Estimated by a model fitted to DFT

formula  functional  remark  work of separation [J/m²]
Au(111) on V₃Si(111)  surrogate r²SCAN+rVV10  -  3.47
MgB₂(101̄1) on BaGeO₃(001)  surrogate r²SCAN+rVV10  this method failed a lab check: work of separation  0.98
LuRh₂(110) on InGaSb₂(100) [zincblende (110)]  surrogate r²SCAN+rVV10  this method failed a lab check: work of separation  2.65
CoSn(0001) on Cr₂AlC(0001)  surrogate r²SCAN+rVV10  -  4.96
YB₂(101̄1) on Cu₂MgSiS₄(010)  surrogate r²SCAN+rVV10  this method failed a lab check: work of separation  1.42
Na₃P(0001) on rhombohedral Ga₂O₃(0001)  surrogate r²SCAN+rVV10  -  2.37
BaSnO₃(110) on BiInO₃(100)  surrogate r²SCAN+rVV10  -  2.63
Y₂C₃(110) on Pt₃Si(101̄)  surrogate r²SCAN+rVV10  -  3.09
Ca₂Si(001) on AlF₃(011̄2)  surrogate r²SCAN+rVV10  -  0.77
Co₂B(101) on VN(100)  surrogate r²SCAN+rVV10  -  2.73
PdHg(101) on MoC(101̄0)  surrogate r²SCAN+rVV10  -  2.59
Si-terminated V₃Si(111) covered by CuZn(110)  surrogate r²SCAN+rVV10  this method has passed no lab check, and failed one on pairs that react  3.22
SrHg(100) on Pd(111)  surrogate r²SCAN+rVV10  -  3.02
Ca₂SiO₄(100) on MgI₂(011̄1)  surrogate r²SCAN+rVV10  -  0.96
Tm(101̄1) on Zr(0001)  surrogate r²SCAN+rVV10  -  2.76
Sr₂TiO₄(001) covered by Rh(001)  surrogate r²SCAN+rVV10  this method failed a lab check: a work of adhesion's change between two substrates  1.26
I4/mmm Pt2Si(112) on Cmcm TiSi2(010)  surrogate r²SCAN+rVV10  -  3.21
RuSi(110) on CdF₂(110)  surrogate r²SCAN+rVV10  -  1.33
Fd-3m LuRh2(100) on P2/c YTaO4(001)  surrogate r²SCAN+rVV10  this method failed a lab check: work of separation  1.93
Hf₂S(101̄0) on ScPt₃(111)  surrogate r²SCAN+rVV10  -  3.12
Li₂CO₃(001) covered by Pt(001)  surrogate r²SCAN+rVV10  this method failed a lab check: a work of adhesion's change between two substrates  0.53
TaC(100) on NiSb₂(101)  surrogate r²SCAN+rVV10  -  1.21
P4/nmm InBi(001) on Fm-3m Tl2PtCl6(111)  surrogate r²SCAN+rVV10  this method failed a lab check: work of separation  0.31
PdSi(011) covered by La(001)  surrogate r²SCAN+rVV10  this method has passed no lab check, and failed one on pairs that react  3.01
BaAg₂(011) on CoGa(110)  surrogate r²SCAN+rVV10  -  1.64
ZnGa₂O₄(001) covered by Ni(111)  surrogate r²SCAN+rVV10  this method failed a lab check: a work of adhesion's change between two substrates  1.67
NiSi₂(110) on LiNbO₃(112̄0)  surrogate r²SCAN+rVV10  this method failed a lab check: work of separation  1.18
YGe₃(001) on Ti₂O(0001)  surrogate r²SCAN+rVV10  -  3.37
Ta₂AlC(0001) on ErSb(100)  surrogate r²SCAN+rVV10  -  2.64
TiB₂(101̄1) on SrSn₂As₂(0001)  surrogate r²SCAN+rVV10  -  1.09
Sr₃SnO(100) on LuNbO₄(010)  surrogate r²SCAN+rVV10  this method failed a lab check: work of separation  1.49
R-3 BiI3(0001) on P63mc ZnS(0001)A [4H polytype]  surrogate r²SCAN+rVV10  -  0.56